Machine-learning estimates for materials that may not exist

GaN (112̄0) [P6₃mc]/BaTiO₃ (210) [P4mm] junction; ML-r2SCAN+rVV10 with HSE06 band edges; valence offset (film less substrate): 1.03 eV
amorphous Ag₂₉Te₁₆Se₄₈S₇; ML-r2SCAN with HSE06's shift (remark: a learned potential made the glass; this method failed a lab check); estimated Tauc gap: 0.65 eV
InₓGa₁₋ₓP (x = 0.375)/In₀.₈₁₂₅Ga₀.₁₈₇₅As₀.₀₆₂₅P₀.₉₃₇₅ heterojunction, (001) orientation, at the in-plane lattice constant of In₀.₃₁₂₅Ga₀.₆₈₇₅As; ML-HSE06+SOC (remark: this method failed a lab check); electron barrier from the first layer into the second: -0.25 eV
tetragonal Nb₂Si(001) surface (space group I4/mcm); ML-DFT (r2SCAN); work function: 4.53 eV
cubic ScIn₃ (space group Pm3̄m); ML-DFT (r2SCAN) (remark: without LO-TO splitting); highest zone-center phonon frequency: 184 cm-1
amorphous La₀.₃₉Si₀.₃₅Hf₀.₂₆O₁.₀₃₈N₀.₅₁₁; ML-DFT (r2SCAN) (remark: a learned potential made the glass); static dielectric constant: 18.3
amorphous Si64Mg27Ca9 oxynitride with 73% N; ML-r2SCAN+rVV10 (remark: a learned potential made the glass); formation energy: -1.65 eV/atom
Cs₂HgO₂ (001) [I4/mmm]/CuBSe₂ (110) [I4̄2d] junction; ML-r2SCAN+rVV10 with HSE06 band edges; valence offset (film less substrate): 0.92 eV
triclinic Rb₄Na₂Th₃F₁₈ (space group P1̄); ML-DFT (r2SCAN); mean electron effective mass: 4.5 m_e
orthorhombic NdZr₂F₁₁ (space group Ibam); ML-DFT (r2SCAN) (remark: without LO-TO splitting); highest zone-center phonon frequency: 656 cm-1
amorphous (SiO₂)₀.₅₀₆(MgO)₀.₃₇₁(Y₂O₃)₀.₁₂₄; ML-DFT (r2SCAN) (remark: a learned potential made the glass); estimated gap with tail states: 4.47 eV
hexagonal indium nitride (space group P6₃mc), Fe substituting for In; ML-DD-RSH-CAM (remark: further charges may be stable); transition level above valence band (+1/0): 0.01 eV
PtCoO₂ (112̄0)/Pb (111) interface; ML-r2SCAN+rVV10 (remark: this method failed a lab check); work of separation: 1.53 J/m²
SrCuAu4Al2 (space group R-3m); ML-DFT (r2SCAN); formation energy: -0.46 eV/atom
Sb3Zr on amorphous Al2O3; ML-DFT (r2SCAN) (remark: a learned potential made the glass; this method failed a lab check); effective work function: 4.51 eV
BeIr/a-ZrO₂ interface; ML-DFT (r2SCAN) (remark: a learned potential made the glass; this method failed a lab check); effective work function: 4.22 eV